{"compound": "YNiMnSi2", "space_group": "I-4m2", "method": "ML-r²SCAN", "V/N [A^3/atom]": 16}
{"compound": "Lu2ScGa3O9", "space_group": "I4/mmm", "method": "ML-r2SCAN+rVV10", "V/N [A^3/atom]": 12}
{"compound": "MgAl2TiO6", "space_group": "R3", "method": "ML-r²SCAN", "V/N [A^3/atom]": 9.2}
{"compound": "Fr7KSe4", "space_group": "P-3m1", "method": "ML-HSEsol", "V/N [A^3/atom]": 48}
{"compound": "Tl2MoO6", "space_group": "P321", "method": "ML-r²SCAN", "V/N [A^3/atom]": 13}
{"compound": "TiW3N6", "space_group": "P63/mcm", "method": "ML-r²SCAN", "V/N [A^3/atom]": 11}
{"compound": "Ti2TcIn6", "space_group": "C222", "method": "ML-r²SCAN", "V/N [A^3/atom]": 21}
{"compound": "Hf3In3NiTe2Se6", "space_group": "R3m", "method": "ML-rev-vdW-DF2", "V/N [A^3/atom]": 26}
{"compound": "K13Fe17O32", "space_group": "R-3", "method": "ML-r2SCAN+U", "V/N [A^3/atom]": 15}
{"compound": "AcPuO5", "space_group": "C2/c", "method": "ML-r²SCAN", "V/N [A^3/atom]": 18}
{"compound": "PtIr2AsRh", "space_group": "I4mm", "method": "ML-r²SCAN", "V/N [A^3/atom]": 15}
{"compound": "Na9Mg2Al3Se11S3Cl2", "space_group": "P-3m1", "method": "ML-HSE06+D3", "V/N [A^3/atom]": 23}
{"compound": "Rb2ScGe4As7", "space_group": "P3m1", "method": "ML-r2SCAN+rVV10", "V/N [A^3/atom]": 26}
{"compound": "Ca8RuN2", "space_group": "C2/m", "method": "ML-r2SCAN+rVV10", "V/N [A^3/atom]": 28}
{"compound": "Rb2NaErF6", "space_group": "Fm-3m", "method": "ML-r²SCAN", "V/N [A^3/atom]": 17}
{"compound": "Y3P2Se", "space_group": "I4/mmm", "method": "ML-rev-vdW-DF2", "V/N [A^3/atom]": 23}